Machine-learning estimates, not calculations

When an extra Be atom between lattice sites and one Be atom in place of a host Ga atom side by side in β-Ga2O3 is calculated with estimated HSE06, the binding energy with the Fermi level at the host's own trapped hole's level is 0.5 eV. When the nearest-neighbour pair of the Ca-on-Sn substitution and In occupying one Sn site in rutile SnO2 is calculated with surrogate HSE06, the binding energy (positive if they attract) (Ca_Sn(0) + In_Sn(0) → Ca_Sn–In_Sn(0)) is 0.95 eV. We ran surrogate HSE on a defect pair of vanadium on a lattice site and antimony on a lattice site in Si and found that its binding energy ((Sb_Si-vanadium_Si)^{2+} formed from Sb_Si^{1+} + vanadium_Si^{1+}, energy cost of separating the pair) is -0.16 eV. We ran ML-predicted HSE06 on P at an O site next to interstitial H in monoclinic ZrO2 and found that its fixed-charge binding energy for P_O(+7) + H_i(+1) → P_O–H_i(+8) is -0.79 eV. We ran ML-predicted HSE06 on a single La atom replacing Al adjacent to Li occupying one Al site in theta-Al2O3 and found that its binding energy (Fermi level at mid-gap) is 0.28 eV. When one Y atom in place of a host B atom next to a single Mo atom replacing B in h-BN is calculated with surrogate HSE06, the binding energy for E_F pinned at the valence band's top is -0.12 eV. We ran ML-HSE06 on a complex of the F interstitial and substitutional P on the Al site at nearest-neighbour separation in rhombohedral LaAlO3 and found that its binding energy associated with P_Al(0) + F_i(-1) → P_Al–F_i(-1) is 0.47 eV. We ran surrogate HSE06 on interstitial F next to interstitial K in bixbyite In2O3 and found that its neutral-state association energy is 2.3 eV. When La substituting for W with Be at a site normally held by W as its nearest neighbour in 2H-WSe2 is calculated with ML-predicted HSE06, the neutral-state association energy is 1.88 eV. When a complex of C in place of one N atom and a Mn atom at an interstitial site in wurtzite GaN (space group P63mc) is calculated with ML-predicted HSE06, the binding energy for C_N(-1) + Mn_i(+1) → C_N–Mn_i(0) is 1.15 eV. We ran estimated HSE06 on a missing S atom beside As replacing a Zn atom in zinc-blende ZnS and found that its fixed-charge binding energy (q = -1) is 1.39 eV. When a single Sn atom replacing Al with Mo at a site normally held by Al as its nearest neighbour in wurtzite AlN is calculated with ML-HSE06, the binding energy (positive if they attract) (Mo_Al(-1) + Sn_Al(+1) → Mo_Al–Sn_Al(0)) is 0.78 eV. When substitutional Li on the Zn site immediately neighbouring the Re-on-In substitution in InGaZnO4 (space group P2/m) (an ordered alloy) is calculated with surrogate HSE06, the binding energy (positive if they attract) (Fermi level at the valence band's top) is 0.41 eV. We ran ML-predicted HSE06 on Sb on Ge's site next to interstitial Cu in Ge-I and found that its reaction energy gain for Sb_Ge(+1) + Cu_i(+1) → Sb_Ge–Cu_i(+2) is -0.32 eV. When the N interstitial paired with the Li_i defect at nearest-neighbour distance in zinc-blende InP (space group F-43m) is calculated with estimated HSE06, the binding energy (positive if they attract) (Li_i(+1) + N_i(-1) → Li_i–N_i(0)) is 0.92 eV. We ran ML-HSE06 on the Ge_Hf-Se_O complex in HfZrO4 (space group Pc) (an ordered alloy) and found that its binding energy for all-neutral constituents is 1.27 eV. When the 1NN complex of interstitial O with Lu substituting for Hf in polar orthorhombic HfO2 is calculated with estimated HSE06, the binding energy of the -3 complex is 0.07 eV. We ran surrogate HSE06 on the Hf_Si substitutional defect next to a single Y atom replacing Si in beta-Si3N4 (space group P63/m) and found that its binding energy with pair and constituents neutral is 0.24 eV. When Te occupying one O site paired with the Nb_Si substitutional defect at nearest-neighbour distance in alpha-quartz SiO2 is calculated with ML-HSE06, the energy gain upon Nb_Si(0) + Te_O(0) → Nb_Si–Te_O(0) is 1.11 eV. We ran surrogate HSE06 on a complex of one Cu atom in place of a host La atom and the La monovacancy at nearest-neighbour separation in hexagonal La2O3 and found that its binding energy at E_F = mid-gap is -0.38 eV. When an O atom occupying a C site beside a Lu atom occupying a C site in diamond is calculated with ML-estimated HSE06, the binding energy of the neutral pair is 5.42 eV. When a nearest-neighbor pair of an O_i interstitial and Mn replacing a Ti atom in rutile TiO2 is calculated with estimated HSE06, the complex binding energy with E_F at the host's own trapped hole's level is -0.1 eV. We ran ML-estimated HSE06 on La occupying one Zn site directly beside the Si-on-Zn substitution in wurtzite ZnO and found that its pair binding energy (La_Zn(+1) + Si_Zn(+2) → La_Zn–Si_Zn(+3)) is -0.81 eV. We ran ML-predicted HSE06 on a nearest-neighbor pair of interstitial Ga and Re replacing a Ga atom in zinc-blende GaAs and found that its binding energy (positive if they attract) (Fermi level at the conduction band's bottom) is 1.14 eV. We ran estimated HSE06 on the Re_Ge-Sb_Si complex in SiGe, ordered as zinc blende (the real alloy is random) and found that its binding energy (positive if they attract) (Re_Ge(0) + Sb_Si(+1) + e⁻ → Re_Ge–Sb_Si(0)) is 0.64 eV. When a nearest-neighbor pair of a V_Ga vacancy and substitutional Lu on the Ga sublattice in CuAu-I ordered InGaAs2 (space group P-4m2) (an ordered alloy) is calculated with ML-HSE06, the energy gain upon Lu_Ga(0) + v_Ga(-1) + h⁺ → Lu_Ga–v_Ga(0) is 0.34 eV. When a complex of bromine on the fluorine site and molybdenum on the calcium site in fluorite CaF2 is calculated with surrogate HSE06, the fixed-charge binding energy for Br_F(+1) + Mo_Ca(+2) → Br_F–Mo_Ca(+3) is -0.35 eV. When O on N's site next to interstitial Cl in orthorhombic Si2N2O is calculated with estimated HSE06, the neutral complex dissociation energy is 4.59 eV. When N occupying one O site in the first coordination shell of a single Fe atom replacing Ge in alpha-quartz GeO2 (space group P3121) is calculated with estimated HSE06, the charge-neutral pair binding energy is 0.73 eV. We ran ML-HSE06 on Zr at a site normally held by Mo immediately neighbouring Fe substituting for Mo in molybdenite (MoS2) (space group P63/mmc) and found that its binding energy of the neutral pair is 0.14 eV. When a complex of a Ca atom occupying an Al site and Zr replacing an Al atom in zinc-blende AlAs is calculated with estimated HSE06, the binding energy when E_F lies at mid-gap is 0.42 eV. When the Mo_Hf-Ti_Si complex in HfSiO4 (space group I41/amd) is calculated with ML-estimated HSE06, the energy gain upon Mo_Hf(+1) + Ti_Si(0) → Mo_Hf–Ti_Si(+1) is 0.24 eV.